# Output of a DFT surrogate for real and hypothetical materials

ML-r2SCAN+rVV10 run on Ni (111)/litharge-structured PbO (001) (remark: this method failed a lab check) finished: work of separation W_sep = 0.97 J m⁻²
ML-r2SCAN+rVV10 with HSE06 band edges run on trigonal SiO₂ (01-11) covered by cubic NaCl (100) finished: barrier height for holes going from the film to the substrate = 1.25 eV
ML-r2SCAN with HSE06 band edges run on β-Ga₂O₃ (001) contacted by Zr₃Au (remark: this method failed a lab check) finished: n-SBH = -0.09 eV
ML-r2SCAN run on Sn in Rh at 500 K finished: grain boundary segregation free energy = -0.55 eV
ML-HSE06 run on Cd₂Ca₂O₅I₂ in I4/mmm finished: predicted bandgap = 1.80 eV
ML-r2SCAN run on Pd₄Mo₂Cu₄Al₅Ti in P4mm finished: bulk modulus = 170 GPa
ML-r2SCAN with HSE06 band edges run on 4H-SiC (0001) contacted by Re (remark: this method failed a lab check) finished: n-SBH = 1.54 eV
ML-HSE06 run on Sr₃As₄O₁₂I₂ in R-3 finished: predicted bandgap = 4.01 eV